Al8BC6N (P3m1, trigonal) by ML-r2SCAN meta-GGA → low-frequency dielectric constant 13.0
a-HfSiO4 with a Pt3Si overlayer, with 7 interfacial O atoms per nm² by ML-r2SCAN meta-GGA (remark: a learned potential made the glass; this method failed a lab check) → effective work function 6.07 eV
AgCuIn6Ca12 (P63, hexagonal) by ML-r2SCAN meta-GGA → formation energy from the elements -0.39 eV atom⁻¹
Al2Au2MgY (P-3m1, trigonal) by ML-r2SCAN meta-GGA → electron-phonon resistivity at 300 K 15.0 micro-ohm cm
amorphous Ga18Si15Te57S10 by ML-r2SCAN+D3 (remark: a learned potential made the glass) → predicted energy gap excluding band tails 1.26 eV
H18C16SN4O3 (P-1, triclinic) by ML-HSE06 hybrid DFT → predicted bandgap energy 3.21 eV
Mo, dilute Ca impurity by ML-r2SCAN meta-GGA → solution energy referenced to the solute's elemental chemical potential 2.86 eV
TaAmNaRbO5 (P4/nmm, tetragonal) by ML-HSE06 hybrid DFT → predicted bandgap energy 3.33 eV
Pt16Mg7Na6 (Fm-3m, cubic) by ML-r2SCAN meta-GGA → formation energy from the elements -0.56 eV atom⁻¹
Pt(111) on TiO2(101) (anatase structure) by ML-r2SCAN+rVV10 (remark: this method failed a lab check) → work of separation W_sep 0.83 J m⁻²
BeAg2GeSe4 (I-4, tetragonal), Br substituting for Se (BrSe) by ML-HSE06 hybrid DFT (remark: further charges may be stable) → (+/0) thermodynamic transition level above the valence band edge 1.23 eV
a-ZrO2 with a Sc3Sr overlayer by ML-r2SCAN meta-GGA (remark: a learned potential made the glass; this method failed a lab check) → effective work function 3.52 eV
BeMg2As2 (P42/nmc, tetragonal) by ML-r2SCAN meta-GGA → modulus of rigidity 38.8 GPa
TmLaLi2O6(001) surface (C2/m, monoclinic) by ML-r2SCAN meta-GGA → surface energy per unit area 0.62 J m⁻²
non-crystalline InZnGaOx (In:Zn:Ga = 63:28:9) by ML-r2SCAN+rVV10 (remark: a learned potential made the glass) → density 6.48 g/cm3
Sr5Te2Br6 (C2/m) by ML-r2SCAN+rVV10 → average electron effective mass 0.60 m₀